# Machine-learning estimates

ML-r²SCAN run on Al₂O₃ with a MgTa overlayer, interfacial oxygen 4.5 nm⁻² (remark: a learned potential made the glass) finished: unrelaxed work of separation = 2.48 J/m²
ML-r²SCAN run on crystalline TaZrN2 on amorphous Al2O3 (remark: a learned potential made the glass) finished: unrelaxed work of separation = 1.06 J/m²